NaCuO in I4/mmm, #139, interstitial O by ML-hybrid DFT (HSE06) (remark: further charges may be stable) → (0/+) charge transition level above the VBM 0.17 eV
Cs2ReN3 in Cc, #9, interstitial Re by ML-r²SCAN with HSE06 band edges (remark: further charges may be stable) → (0/+) charge transition level above the VBM 1.76 eV
ZnTiO3 (zinc metatitanate) in R3c, #161, interstitial O by ML-r²SCAN with HSE06 band edges (remark: further charges may be stable) → (0/+) charge transition level above the VBM 1.11 eV
LaAlO3 (LAO) in R-3c, #167, Ca replacing La by ML-PBE0 (remark: further charges may be stable) → (0/+) charge transition level above the VBM 0.33 eV
GaAs (gallium arsenide) in F-43m, #216, W replacing As by ML-hybrid DFT (HSE06) (remark: further charges may be stable) → (0/+) charge transition level above the VBM 0.34 eV
RbCdAuS2 in Pcca, interstitial H by ML-r²SCAN with HSE06 band edges (remark: further charges may be stable) → (0/+) charge transition level above the VBM 1.70 eV
Zn2SnSe4 in I-4, #82, As replacing Zn by ML-hybrid DFT (HSE06) (remark: further charges may be stable) → (0/+) charge transition level above the VBM 1.38 eV
Au2O(SeO3)2 in Pba2, #32, Cl replacing O by ML-r²SCAN+rVV10 with HSE06 band edges (remark: further charges may be stable) → (0/+) charge transition level above the VBM 1.97 eV